Approximate values from a learned model for possibly hypothetical materials (not simulated directly)

Calculations on β-Al0.75In0.25GaO3/β-Al1.25In0.25Ga0.5O3 on β-In0.5Ga1.5O3(−201) with an ML model of a dielectric-dependent hybrid + SOC (remark: this method failed a lab check) yield a CBO (second layer relative to the first layer) of 0.2 eV.
With ML-HSE06, we obtain for SrBi3Fe3TiO12 in R3 an optical dielectric constant of 5.8.
With ML-r2SCAN+rVV10, we obtain for Ga2AsP(100) (P-4m2) [zincblende (110)]/Ca3VN3(100) (Cmcm), coincidence cell 2 (remark: this method failed a lab check) an ideal work of separation of 1.0 J/m2.
Calculations on a hydrogen interstitial defect in mercury molybdenum telluride (HgMoTe2) in P63/mmc with an ML model of the study of a defect (r2SCAN+rVV10, against HSE06's band edges) (remark: further charges may be stable) yield an energy of formation of the defect with the Fermi energy at the gap centre, in the growth limit that favours it of 1.1 eV.
With ML-r2SCAN, we obtain for amorphous Ta51Ni28N18H3 (2.817 g/cc) (remark: a learned potential made the glass) a static relative permittivity ε_r of 18.
Calculations on the interface of β-Al1.5In0.5O3 with β-AlIn0.5Ga0.5O3 on β-Al1.25In0.5Ga0.25O3(001) with an ML model of a dielectric-dependent hybrid + SOC (remark: this method failed a lab check) yield a VBO (first layer relative to the second layer) of -0.3 eV.
With ML-r2SCAN, we obtain for manganese borohydride (Mn(BH4)2) in P-4n2 an estimated electronic band gap of 3.7 eV.
With ML-r2SCAN+rVV10 with HSE06 band edges, we obtain for the SiO2(001) (P41212)/GeC2N4(110) (Pn-3m) interface a VBO (film relative to the substrate) of -2.0 eV.
With ML-r2SCAN+rVV10, we obtain for an isolated P solute atom in antimony (Sb) in R-3m a heat of solution ΔH_sol from the pure element of 0.4 eV.
Calculations on a neutral N vacancy in Hf30Co5P8N12 in P42/mnm (N-rich) with ML-r2SCAN yield a formation energy E_f of 3.0 eV.
Calculations on CaHfSi2O7 in C2 with ML-PBE0 yield an estimated electronic band gap of 7.7 eV.
Calculations on magnesium chromium selenide (MgCr2Se4) in Fd-3m with ML-r2SCAN+rVV10 yield a rigidity modulus of 28 GPa.
With ML-r2SCAN, we obtain for Hg in Ru at 800 K a Gibbs energy of GB segregation of -0.9 eV.
With ML-r2SCAN with hybrid band edges, we obtain for the GaN/amorphous Ta2O5 interface (remark: a learned potential made the glass; this method failed a lab check) a conduction band discontinuity (insulator minus the semiconductor) of 1.3 eV.
With ML-r2SCAN with HSE06 band edges, we obtain for copper-site magnesium in rubidium bismuth copper telluride (RbBi2CuTe4) in Pm (remark: further charges may be stable) a trap level E_t − E_v (+/0) of 0.9 eV.
With ML-r2SCAN on a learned potential's paths, we obtain for titanium hopping between interstitial positions in intermetallic TiW in Pmmn (path: the easiest) a migration barrier of 0.2 eV.
Calculations on strontium tin oxide (Sr3Sn2O7) in Cmc21 with ML-r2SCAN yield a static k value of 16.
With ML-r2SCAN and r2SCAN+rVV10, we obtain for La4N2Po2S in C2/m a static k value of 21.
With ML-r2SCAN+rVV10, we obtain for barium bismuth arsenide (Ba2BiAs2) in Cmmm a plasma frequency ω_p of 3.4 eV.
With ML-r2SCAN, we obtain for radium lanthanum tantalum oxide (Ra2LaTaO6) in C2/m an optical dielectric constant of 4.4.
Calculations on BaSrZr4Bi2Sb2Ru2 in Cm with ML-r2SCAN yield a hole effective mass of 0.8 mₑ.
With ML-r2SCAN, we obtain for amorphous TiO2-HfO2-Sc2O3 (39.2 mol% HfO2 and 3.1 mol% Sc2O3, balance TiO2) (remark: a learned potential made the glass) a static relative permittivity ε_r of 25.
Calculations on intermetallic Y2Al7CuAg6 in P-1 with ML-r2SCAN yield an estimated electronic band gap of 0.0 eV.
With ML-r2SCAN, we obtain for BaBe6ON4 in C2/c an E_form of -1.5 eV atom⁻¹.
Calculations on Pb(111) (Fm-3m)/AlAs(110) (F-43m), coincidence cell 3 with ML-r2SCAN+rVV10 (remark: this method failed a lab check) yield an ideal work of separation of 0.6 J/m2.
With ML-r2SCAN+rVV10, we obtain for P63/mmc Ru(0001) on I4/mcm Hf2Si(211) (remark: this method failed a lab check) an ideal work of separation of 4.9 J/m2.
With ML-r2SCAN, we obtain for Ni3Ga2Ge in P212121 a plasma frequency ω_p of 3.6 eV.
With ML-r2SCAN, we obtain for Sr5As3Zn in I4/mcm a rigidity modulus of 24 GPa.
Calculations on zinc-site indium in zinc palladium oxide (ZnPdO3) in Pnma with an ML model of the study of a defect (r2SCAN, against HSE06's band edges) (remark: further charges may be stable) yield an energy of formation of the defect with the Fermi energy at the gap centre, in the growth limit that favours it of 0.2 eV.
With ML-r2SCAN+U, we obtain for CoFe2(SeO3)4 in P2/m an electron band mass of 20 mₑ.
With ML-r2SCAN, we obtain for intermetallic V4Mo2Ru3 in P-3m1 a rigidity modulus of 113 GPa.
Calculations on a Ru(11-20) contact to single-layer InSe with ML-r2SCAN+rVV10 with HSE06 band edges (remark: this method failed a lab check) yield an n-SBH of 1.0 eV.